Within an ML model of a dielectric-dependent hybrid + SOC, the Sr$_{0.5}$Pb$_{0.5}$Zr$_{0.75}$Ti$_{0.25}$O$_{3}$/YInO$_{3}$ heterojunction, pseudomorphic on PrScO$_{3}$(001) (remark: this method failed a lab check) is found to have a ΔE$_{c}$ (YInO$_{3}$ relative to Sr$_{0.5}$Pb$_{0.5}$Zr$_{0.75}$Ti$_{0.25}$O$_{3}$) of 0.6 eV.

the BaSnO$_{3}$/Ba$_{x}$Pb$_{1-x}$SnO$_{3}$ (x = 0.5) heterojunction, pseudomorphic on LaLuO$_{3}$(001) was studied in an ML model of a dielectric-dependent hybrid + SOC (remark: this method failed a lab check), where its ΔE$_{c}$ (Ba$_{0.5}$Pb$_{0.5}$SnO$_{3}$ relative to BaSnO$_{3}$) equals 0.3 eV.

the SrHf$_{x}$Sn$_{1-x}$O$_{3}$ (x = 0.5)/Ba$_{x}$Sr$_{1-x}$HfO$_{3}$ (x = 0.5) heterojunction, pseudomorphic on SrHfO$_{3}$(001) was studied in an ML model of a dielectric-dependent hybrid + SOC (remark: this method failed a lab check), where its ΔE$_{c}$ (Ba$_{0.5}$Sr$_{0.5}$HfO$_{3}$ relative to SrHf$_{0.5}$Sn$_{0.5}$O$_{3}$) equals -0.5 eV.

the La$_{x}$Y$_{1-x}$InO$_{3}$ (x = 0.5)/KTaO$_{3}$ heterojunction, pseudomorphic on BaSnO$_{3}$(001) was studied in an ML model of a dielectric-dependent hybrid + SOC (remark: this method failed a lab check), where its ΔE$_{c}$ (KTaO$_{3}$ relative to La$_{0.5}$Y$_{0.5}$InO$_{3}$) equals -1.1 eV.

Within an ML model of a dielectric-dependent hybrid + SOC, β-Al0.25Ga1.75O3/β-Ga2O3 on β-Al1.5Ga0.5O3(010) (remark: this method failed a lab check) is found to have a ΔE$_{c}$ (β-Ga$_{2}$O$_{3}$ relative to β-Al$_{0.25}$Ga$_{1.75}$O$_{3}$) of -0.3 eV.

the K$_{x}$Ag$_{1-x}$TaO$_{3}$ (x = 0.5)/Ba$_{x}$Pb$_{1-x}$TiO$_{3}$ (x = 0.5) heterojunction, pseudomorphic on Ba$_{0.5}$Sr$_{0.5}$ZrO$_{3}$(001) was studied in an ML model of a dielectric-dependent hybrid + SOC (remark: this method failed a lab check), where its ΔE$_{c}$ (Ba$_{0.5}$Pb$_{0.5}$TiO$_{3}$ relative to K$_{0.5}$Ag$_{0.5}$TaO$_{3}$) equals -0.4 eV.

the β-(In$_{x}$Ga$_{1-x}$)$_{2}$O$_{3}$ (x = 0.125)/β-(Al$_{x}$Ga$_{1-x}$)$_{2}$O$_{3}$ (x = 0.75) heterojunction, pseudomorphic on β-Al$_{0.75}$In$_{0.25}$GaO$_{3}$(−201) was studied in an ML model of a dielectric-dependent hybrid + SOC (remark: this method failed a lab check), where its ΔE$_{c}$ (β-Al$_{1.5}$Ga$_{0.5}$O$_{3}$ relative to β-In$_{0.25}$Ga$_{1.75}$O$_{3}$) equals 1.2 eV.

Within an ML model of a dielectric-dependent hybrid + SOC, the SrZrO$_{3}$/K$_{0.5}$Ag$_{0.5}$Nb$_{0.75}$Sb$_{0.25}$O$_{3}$ heterojunction, pseudomorphic on PrScO$_{3}$(001) (remark: this method failed a lab check) is found to have a ΔE$_{c}$ (K$_{0.5}$Ag$_{0.5}$Nb$_{0.75}$Sb$_{0.25}$O$_{3}$ relative to SrZrO$_{3}$) of -2.4 eV.

Within an ML model of a dielectric-dependent hybrid + SOC, NaSbO3/Ca0.5Pb0.5HfO3 on CaSnO3(001) (remark: this method failed a lab check) is found to have a ΔE$_{c}$ (Ca$_{0.5}$Pb$_{0.5}$HfO$_{3}$ relative to NaSbO$_{3}$) of 2.8 eV.

Within an ML model of a dielectric-dependent hybrid + SOC, the La$_{x}$Y$_{1-x}$ScO$_{3}$ (x = 0.5)/Sr$_{x}$Ca$_{1-x}$SnO$_{3}$ (x = 0.5) heterojunction, pseudomorphic on SrHfO$_{3}$(001) (remark: this method failed a lab check) is found to have a ΔE$_{c}$ (Sr$_{0.5}$Ca$_{0.5}$SnO$_{3}$ relative to La$_{0.5}$Y$_{0.5}$ScO$_{3}$) of -2.6 eV.

Within an ML model of a dielectric-dependent hybrid + SOC, the β-(Al$_{x}$Ga$_{1-x}$)$_{2}$O$_{3}$ (x = 0.625)/β-(Al$_{x}$Ga$_{1-x}$)$_{2}$O$_{3}$ (x = 0.25) heterojunction, pseudomorphic on β-Ga$_{2}$O$_{3}$(001) (remark: this method failed a lab check) is found to have a ΔE$_{c}$ (β-Al$_{0.5}$Ga$_{1.5}$O$_{3}$ relative to β-Al$_{1.25}$Ga$_{0.75}$O$_{3}$) of -0.7 eV.

Within an ML model of a dielectric-dependent hybrid + SOC, K0.5Na0.5NbS3/CaSnO3 on LaIn0.5Lu0.5O3(001) (remark: this method failed a lab check) is found to have a ΔE$_{c}$ (CaSnO$_{3}$ relative to K$_{0.5}$Na$_{0.5}$NbS$_{3}$) of 0.8 eV.

Within an ML model of a dielectric-dependent hybrid + SOC, NaSbO3/BaSnO3 on K0.5Ag0.5Ta0.75Sb0.25O3(001) (remark: this method failed a lab check) is found to have a ΔE$_{c}$ (BaSnO$_{3}$ relative to NaSbO$_{3}$) of 0.8 eV.

Within an ML model of a dielectric-dependent hybrid + SOC, the K$_{0.5}$Ag$_{0.5}$Nb$_{0.5}$Sb$_{0.5}$O$_{3}$/KTaO$_{3}$ heterojunction, pseudomorphic on LaGa$_{0.25}$In$_{0.75}$O$_{3}$(001) (remark: this method failed a lab check) is found to have a ΔE$_{c}$ (KTaO$_{3}$ relative to K$_{0.5}$Ag$_{0.5}$Nb$_{0.5}$Sb$_{0.5}$O$_{3}$) of -0.3 eV.

the SrHfO$_{3}$/KTa$_{x}$Nb$_{1-x}$O$_{3}$ (x = 0.25) heterojunction, pseudomorphic on PbSnO$_{3}$(001) was studied in an ML model of a dielectric-dependent hybrid + SOC (remark: this method failed a lab check), where its ΔE$_{c}$ (KTa$_{0.25}$Nb$_{0.75}$O$_{3}$ relative to SrHfO$_{3}$) equals -2.9 eV.

the Y$_{x}$Bi$_{1-x}$ScO$_{3}$ (x = 0.5)/SrSnO$_{3}$ heterojunction, pseudomorphic on SrTiO$_{3}$(001) was studied in an ML model of a dielectric-dependent hybrid + SOC (remark: this method failed a lab check), where its ΔE$_{c}$ (SrSnO$_{3}$ relative to Y$_{0.5}$Bi$_{0.5}$ScO$_{3}$) equals -1.3 eV.

Within an ML model of a dielectric-dependent hybrid + SOC, the β-AlIn$_{x}$Ga$_{1-x}$O$_{3}$ (x = 0.5)/β-(Al$_{x}$Ga$_{1-x}$)$_{2}$O$_{3}$ (x = 0.25) heterojunction, pseudomorphic on β-Al$_{0.75}$In$_{0.5}$Ga$_{0.75}$O$_{3}$(001) (remark: this method failed a lab check) is found to have a ΔE$_{c}$ (β-Al$_{0.5}$Ga$_{1.5}$O$_{3}$ relative to β-AlIn$_{0.5}$Ga$_{0.5}$O$_{3}$) of 0.1 eV.

Within an ML model of a dielectric-dependent hybrid + SOC, the KTaO$_{3}$/SrHf$_{x}$Sn$_{1-x}$O$_{3}$ (x = 0.25) heterojunction, pseudomorphic on SrTiO$_{3}$(001) (remark: this method failed a lab check) is found to have a ΔE$_{c}$ (SrHf$_{0.25}$Sn$_{0.75}$O$_{3}$ relative to KTaO$_{3}$) of 1.5 eV.

the PbTiO$_{3}$/Sr$_{0.5}$Pb$_{0.5}$Sn$_{0.75}$Ge$_{0.25}$O$_{3}$ heterojunction, pseudomorphic on SrTiO$_{3}$(001) was studied in an ML model of a dielectric-dependent hybrid + SOC (remark: this method failed a lab check), where its ΔE$_{c}$ (Sr$_{0.5}$Pb$_{0.5}$Sn$_{0.75}$Ge$_{0.25}$O$_{3}$ relative to PbTiO$_{3}$) equals 0.0 eV.

SrSn0.25Ti0.75O3/CaGeO3 on KTa0.25Nb0.75O3(001) was studied in an ML model of a dielectric-dependent hybrid + SOC (remark: this method failed a lab check), where its ΔE$_{c}$ (CaGeO$_{3}$ relative to SrSn$_{0.25}$Ti$_{0.75}$O$_{3}$) equals -0.4 eV.

Within an ML model of a dielectric-dependent hybrid + SOC, the β-AlIn$_{x}$Ga$_{1-x}$O$_{3}$ (x = 0.25)/β-Al$_{1.25}$In$_{0.5}$Ga$_{0.25}$O$_{3}$ heterojunction, pseudomorphic on β-Al$_{0.5}$Ga$_{1.5}$O$_{3}$(−201) (remark: this method failed a lab check) is found to have a ΔE$_{c}$ (β-Al$_{1.25}$In$_{0.5}$Ga$_{0.25}$O$_{3}$ relative to β-AlIn$_{0.25}$Ga$_{0.75}$O$_{3}$) of 0.0 eV.

the β-Al$_{0.5}$In$_{0.25}$Ga$_{1.25}$O$_{3}$/β-AlIn$_{x}$Ga$_{1-x}$O$_{3}$ (x = 0.25) heterojunction, pseudomorphic on β-Al$_{0.25}$Ga$_{1.75}$O$_{3}$(−201) was studied in an ML model of a dielectric-dependent hybrid + SOC (remark: this method failed a lab check), where its ΔE$_{c}$ (β-AlIn$_{0.25}$Ga$_{0.75}$O$_{3}$ relative to β-Al$_{0.5}$In$_{0.25}$Ga$_{1.25}$O$_{3}$) equals 0.4 eV.

the Ca$_{0.5}$Pb$_{0.5}$Hf$_{0.25}$Sn$_{0.75}$O$_{3}$/Ba$_{0.5}$Pb$_{0.5}$Hf$_{0.25}$Ti$_{0.75}$O$_{3}$ heterojunction, pseudomorphic on SrTiO$_{3}$(001) was studied in an ML model of a dielectric-dependent hybrid + SOC (remark: this method failed a lab check), where its ΔE$_{c}$ (Ba$_{0.5}$Pb$_{0.5}$Hf$_{0.25}$Ti$_{0.75}$O$_{3}$ relative to Ca$_{0.5}$Pb$_{0.5}$Hf$_{0.25}$Sn$_{0.75}$O$_{3}$) equals -1.7 eV.

PbTiO3/PbHf0.75Ti0.25O3 on Ba0.5Sr0.5Sn0.25Ge0.75O3(001) was studied in an ML model of a dielectric-dependent hybrid + SOC (remark: this method failed a lab check), where its ΔE$_{c}$ (PbHf$_{0.75}$Ti$_{0.25}$O$_{3}$ relative to PbTiO$_{3}$) equals 0.5 eV.